Calculated results with some random noise added

Calculations on a nearest-neighbor pair of substitutional Mg on the Ga sublattice and As at a N site in wurtzite GaN with approximate HSE06 (remark: As_N–Mg_Ga can rearrange into a lower defect) yield a binding energy (positive if they attract) (As_N(0) + Mg_Ga(-1) → As_N–Mg_Ga(-1)) of 0.02 eV.

With approximate HSE06, we obtain for the N_O-Zr_Sc pair in bixbyite Sc2O3 a 0/-2 transition level relative to the CBM (downward) of 0.56 eV.

Calculations on Hf on In's site next to interstitial H in crystalline InGaZnO4, with Ga and Zn ordered in rows with approximate HSE06 yield a binding energy for E_F pinned at mid-gap of -0.13 eV.

With approximate HSE06, we obtain for P on Si's site next to interstitial O in β-Si3N4 a complex binding energy with E_F at the valence band's top of 0.03 eV.

Calculations on a complex of calcium substituting for hafnium and a Sn_Hf substitution in monoclinic HfO2 with approximate HSE06 (remark: some electrons of Ca_Hf–Sn_Hf(-4) may be the host's own) yield a -2/-4 thermodynamic level (from VBM) of 4.78 eV.

Calculations on the nearest-neighbour pair of one O atom in place of a host S atom and the Mo monovacancy in bulk 2H-MoS2 with approximate HSE06 yield a binding energy (positive if they attract) (O_S(0) + v_Mo(0) → O_S–v_Mo(0)) of 0.27 eV.

Calculations on S on O's site in bixbyite In2O3 with approximate HSE06 (remark: the host may rearrange around S_O(+4); S_O(+4) may not be converged) yield a transition level for +4/+2 relative to the VBM of 1.06 eV.

With approximate HSE06, we obtain for a complex of Al on the Y site and a H_i interstitial in cubic Y2O3 in Ia-3 a thermodynamic +2/+1 level above the valence band of 0.52 eV.

Calculations on the 1NN complex of B at a site normally held by Ga with Be at a site normally held by Ga in zinc-blende GaAs with approximate HSE06 yield a complex binding energy for total charge -1 of 0.01 eV.

Calculations on As on Si's site next to Hf on Si's site in α-quartz SiO2 with approximate HSE06 (remark: As_Si–Hf_Si(-1) has rearranged away from the named sites; the host may rearrange around As_Si–Hf_Si(-1)) yield a binding energy of the -1 complex of 0.72 eV.

Calculations on interstitial Ga diffusion in LaAlO3 in R-3c (rhombohedral, charge +3) with approximate r2SCAN yield a migration enthalpy (along [1 2 -1]) of 0.72 eV.

With approximate HSE06, we obtain for a Cl atom at an interstitial site beside a Sn atom occupying a Si site in diamond cubic Si in Fd-3m (remark: at or just beyond a band edge in HSE06) a 0/-1 thermodynamic level (from VBM) of 1.38 eV.

With approximate HSE06, we obtain for Br_int carrying total charge +1 in In0.5Ga0.5As, with In and Ga in alternate (001) planes (the real alloy is mostly random) an activation energy for migration (within the (0 0 1) plane) of 1.23 eV.

With approximate HSE06, we obtain for the 0 state of Ni atom at an interstitial site in zinc-blende GaSb a migration barrier (in all three dimensions) of 0.41 eV.

Calculations on an oxygen vacancy next to a missing silicon atom in HfSiO4 in I41/amd with approximate HSE06 (remark: the host may rearrange around v_O–v_Si(-4); v_O–v_Si(-4) may not be converged; v_O–v_Si can rearrange into a lower defect) yield a CBM-referenced depth of ε(-3/-4) of 0.51 eV.

With approximate HSE06, we obtain for Si(i) [0] in YF3 (orthorhombic) a rate-limiting migration barrier (along [0 1 0]) of 0.33 eV.

Calculations on a complex of C on the O site and a N atom occupying an O site in Hf0.5Zr0.5O2 in hafnia's polar orthorhombic form, with Hf and Zr in alternate (001) planes with approximate HSE06 (remark: a level of C_O–N_O may be missing) yield a transition level for +1/0 relative to the VBM of 3.67 eV.

Calculations on C on N's site next to C on N's site in Si2N2O in Cmc21 with approximate HSE06 yield a binding energy in the neutral charge state of 0.44 eV.

Calculations on the C-on-As substitution and the C-on-As substitution side by side in c-BAs with approximate HSE06 yield an energy lowering upon pairing, C_As(-1) + C_As(-1) + 2 h⁺ → C_As–C_As(0) of -0.14 eV.

With approximate HSE06, we obtain for a single F atom replacing C paired with the Al-on-Si substitution at nearest-neighbour distance in 4H-SiC in P63mc a binding energy (positive if they attract) (between neutral defects) of 4.28 eV.

With approximate HSE06, we obtain for Cr migration by the interstitial mechanism in AlN in P63mc (wurtzite, charge +3, unpaired electrons: 3) an energy barrier for diffusion (excluding formation) (within the (0 0 1) plane) of 2.44 eV.

With approximate HSE06, we obtain for substitutional Si on the Ge sublattice beside Sb at a Ge site in rutile GeO2 a pair binding energy for a Fermi level at mid-gap of 0.15 eV.

With approximate HSE06, we obtain for In substituting for Zn beside Cu on the Zn site in wurtzite ZnO a stabilization energy of the pair in Cu_Zn(0) + In_Zn(+1) + e⁻ → Cu_Zn–In_Zn(0) of 0.22 eV.

With approximate HSE06, we obtain for one C atom in place of a host O atom with substitutional F on the O site as its nearest neighbour in corundum (Al2O3) a pair binding energy for a Fermi level at the conduction band's bottom of 0.84 eV.